{"compound": "InSb/InAlSb (In fraction 0.8125) heterojunction on In0.5Al0.5Sb(110)", "method": "ML-HSE06 + SOC", "remark": "this method failed a lab check", "valence band offset (InSb relative to In0.8125Al0.1875Sb) [eV]": 0.15}
{"compound": "amorphous Sc48Si30Y22 oxide", "method": "ML-HSE06", "remark": "a learned potential made the glass", "predicted band gap including tail states [eV]": 5.46}
{"compound": "Ga2 Hg1 Se2 Si6", "space_group": "#166", "method": "ML-r2SCAN+rVV10", "bulk modulus [GPa]": 44.1}
{"compound": "Bi2 Ge1 Ru3 Ti3", "space_group": "#62", "system": "(210)-oriented surface", "method": "ML-r2SCAN+rVV10", "work function φ [eV]": 4.19}
{"compound": "intermetallic Sc4TiPt5", "space_group": "#123", "system": "(110)-oriented surface", "method": "ML-r2SCAN", "work function φ [eV]": 3.66}
{"compound": "Mg2Si2AsP3", "space_group": "C2", "system": "(101) surface", "method": "ML-r2SCAN+rVV10", "ionization potential [eV]": 5.45}
{"compound": "intermetallic YPdTh2", "space_group": "#12", "method": "ML-r2SCAN", "heat of formation [eV/atom]": -0.39}
{"compound": "As2 Cu3 K3 S6", "space_group": "#2", "method": "ML-HSE06", "predicted band gap [eV]": 2.38}